# Learned estimates of DFT results for known or invented materials

* rhombohedral Cd3 Ni10 O18 Zr3 in R-3: ML-HSE06 formation enthalpy -1.73 eV per atom